Surrogate-model predictions

CuS (0001) [P63/mmc] with a Co2Al9 (001) [P21/c] overlayer
functional: ML-predicted r2SCAN+rVV10
work of interfacial separation: 1.9 J/m^2

Immm V3B4(001) on Pm-3m ThTe(110)
functional: ML-predicted r2SCAN+rVV10
work of interfacial separation: 2.71 J/m^2

RbErS2 (0001) [R-3m] with a Ba2ZnBi2 (110) [Ibam] overlayer
functional: ML-predicted r2SCAN+rVV10
work of interfacial separation: 0.61 J/m^2

HoAuSn (110) [F-43m] with an Y2Si2O7 (110) [C2/m] overlayer
functional: ML-predicted r2SCAN+rVV10
work of interfacial separation: 1.26 J/m^2

Nb5Ge3 (110) [I4/mcm] with a V (110) [Im-3m] overlayer
functional: ML-predicted r2SCAN+rVV10
work of interfacial separation: 4.64 J/m^2

PtTe2 (0001) [P-3m1] with a Cu3Au (111) [Pm-3m] overlayer
functional: ML-predicted r2SCAN+rVV10
work of interfacial separation: 1.29 J/m^2

SrF2 (111) [Fm-3m] with a FePt (101) [P4/mmm] overlayer
functional: ML-predicted r2SCAN+rVV10
remark: this method failed a lab check: work of separation
work of interfacial separation: 0.51 J/m^2

Mg (0001) [P63/mmc] with a TaN (11-20) [P-62m] overlayer
functional: ML-predicted r2SCAN+rVV10
work of interfacial separation: 2.38 J/m^2

ZnTe (110) [F-43m] with a Ti2GaC (10-10) [P63/mmc] overlayer
functional: ML-predicted r2SCAN+rVV10
remark: this method failed a lab check: work of separation
work of interfacial separation: 0.84 J/m^2

ZnSiO3 (110) [C2/c] with a SiTe2 (10-10) [P-3m1] overlayer
functional: ML-predicted r2SCAN+rVV10
remark: this method failed a lab check: work of separation
work of interfacial separation: 0.33 J/m^2

Ba4As2O (001) [I4/mmm] with a W2B (001) [I4/mcm] overlayer
functional: ML-predicted r2SCAN+rVV10
remark: this method failed a lab check: work of separation
work of interfacial separation: 1.7 J/m^2

Ba (110)/layered boron nitride-type BN (0001)
functional: ML-predicted r2SCAN+rVV10
remark: this method failed its lab check
work of separation (WoS): 0.2 J/m^2

NiSb (10-10) [P63/mmc] with a TiN (100) [Fm-3m] overlayer
functional: ML-predicted r2SCAN+rVV10
work of interfacial separation: 0.9 J/m^2

CsH (100) [Fm-3m] with a ThIr5 (0001) [P6/mmm] overlayer
functional: ML-predicted r2SCAN+rVV10
remark: this method failed a lab check: work of separation
work of interfacial separation: 1.88 J/m^2

Re (0001)/4H-type SiC (11−20)
functional: ML-predicted r2SCAN+rVV10
remark: this method failed its lab check
work of separation (WoS): 4.03 J/m^2

Ba2ZnO3 (001) [C2/c] with a MoN (10-10) [P63mc] overlayer
functional: ML-predicted r2SCAN+rVV10
remark: this method failed a lab check: work of separation
work of interfacial separation: 1.82 J/m^2

Al (110) [Fm-3m] with a Cu2GeTe3 (010) [Imm2] overlayer
functional: ML-predicted r2SCAN+rVV10
work of interfacial separation: 0.91 J/m^2

Co (0001) [P63/mmc] with a Cu2GeTe3 (121) [Imm2] overlayer
functional: ML-predicted r2SCAN+rVV10
work of interfacial separation: 1.97 J/m^2

P-3m1 Sm2O2S(0001) on Fm-3m Rb2PtCl6(111)
functional: ML-predicted r2SCAN+rVV10
work of interfacial separation: 0.56 J/m^2

AlGaN2 (100) [Pmc21] [wurtzite (11-20)] with a Gd3NbO7 (010) [Cmcm] overlayer
functional: ML-predicted r2SCAN+rVV10
work of interfacial separation: 1.53 J/m^2

ZnTiO3 (0001) [R-3] with a NdGa2 (0001) [P6/mmm] overlayer
functional: ML-predicted r2SCAN+rVV10
remark: this method failed a lab check: work of separation
work of interfacial separation: 2.15 J/m^2

Pnma TiB(101) on Im-3m Fe(110)
functional: ML-predicted r2SCAN+rVV10
work of interfacial separation: 4.49 J/m^2

TaP (001) [I41md] with a PtSi (101) [Pnma] overlayer
functional: ML-predicted r2SCAN+rVV10
work of interfacial separation: 4.27 J/m^2

BaZnOS (001) [Cmcm] with a TaRu (110) [P4/mmm] overlayer
functional: ML-predicted r2SCAN+rVV10
remark: this method failed a lab check: work of separation
work of interfacial separation: 1.5 J/m^2